Formula, Symmetry, Theory, Result
C17H15PO, P-1, ML-r2SCAN+rVV10 shifted to the HSE06 gap, index of refraction at 589 nm 1.87
CaInSn, P63/mmc, ML-r2SCAN, formation energy with SOC -0.57 eV per atom
HfZrCo4, P4/mmm, ML-r2SCAN, formation energy with SOC -0.23 eV per atom
VNiCa2O6, "P2_1/m, monoclinic", ML-r2SCAN+U, shear-wave speed cs 4.01 km/s